{"compound": "Na32Mn7TaN32", "space_group": "P1", "method": "ML-r²SCAN+U", "largest atomic moment [μB]": 1.40}
{"compound": "Li16Tc7MoF48", "space_group": "P-3m1", "method": "ML-r²SCAN", "largest atomic moment [μB]": 1.73}